Estimates, from a fitted model

For each compound: ML-estimated bandgap [electron volts]; ML-estimated high-frequency dielectric constant; ML-estimated enthalpy of formation [eV/atom]
TlSb<sub>0.25</sub>Bi<sub>0.75</sub>Te<sub>3</sub> is 0.30 23.7 -0.20
H<sub>2</sub>Ni<sub>3</sub>O<sub>12</sub>Si<sub>4</sub> is 4.69 2.86 -2.30
Fe<sub>0.3</sub>Al<sub>1.7</sub>O<sub>3</sub> is 3.55 3.31 -3.18
Al<sub>2</sub>Ca<sub>3</sub>Se<sub>6</sub> is 3.05 4.91 -1.69
KSiSbS4 is 2.57 5.3 -0.86
AgMgP is 0.84 14.1 -0.42
CsTiHS3 is 1.76 5.1 -1.21
CuIr<sub>1.01</sub>Pt<sub>0.99</sub>Se<sub>4</sub> is 0.44 14.7 -0.34
Ca0.79Mg0.21Te is 3.19 6.2 -1.69
Zr<sub>0.2</sub>Ti<sub>0.8</sub>Se<sub>2</sub> is 0.11 15.4 -1.26
Na2TbFeSnS6 is 1.30 5.4 -1.24
AgIn5O8 is 2.83 4.14 -1.70
Ba<sub>3</sub>Bi<sub>2</sub>O<sub>7</sub> is 0.92 6.5 -2.19
Rb₀.₇₅K₀.₂₅PrTe₂ is 2.15 6.0 -1.59
iodine monofluoride (IF) is 2.18 4.41 -0.87
La<sub>2</sub>S<sub>5</sub>Sn is 1.50 8.9 -1.76
Cd<sub>0.94</sub>Cu<sub>0.06</sub>Cl<sub>2</sub> is 4.34 3.24 -1.29
K3As0.95Bi0.05S3Se is 2.40 3.75 -1.02
Na2CuSe2 is 1.34 5.8 -0.83
HfN<sub>0.94</sub>O<sub>0.06</sub>Cl<sub>0.7</sub> is 3.24 5.2 -2.11
AsS<sub>0.8</sub>O<sub>0.2</sub>I is 1.94 7.1 -0.27
Bi<sub>12.9</sub>Sb<sub>0.1</sub>Se<sub>17</sub>Cl<sub>3</sub> is 0.75 15.6 -0.39
Cd<sub>2</sub>La<sub>2</sub>O<sub>5</sub> is 3.32 4.37 -2.63
Ni<sub>3</sub>Rb<sub>2</sub>Se<sub>4</sub> is 0.94 6.3 -0.72